{"compound": "interface of β-(Al0.375Ga0.625)2O3 with β-Al1.5In0.25Ga0.25O3 on β-In0.25Ga1.75O3(001)", "method": "an ML model of a dielectric-dependent hybrid + spin-orbit coupling", "remark": "this method failed a lab check", "conduction band offset (β-Al1.5In0.25Ga0.25O3 relative to β-Al0.75Ga1.25O3) [eV]": 0.27}